Machine-learning estimates for possibly hypothetical materials (not first-principles results)

With ML-r2SCAN+U, we obtain for MgFeSn(AsO4)2F2 (space group P-1) a hole density-of-states effective mass of 22.6 m_0.
Calculations on monoclinic C₁₄H₄N₂O₈Ba₂ (space group C2/c) with ML-r2SCAN+rVV10 yield an estimated change in the smallest direct energy gap per unit volumetric strain of 0.65 eV.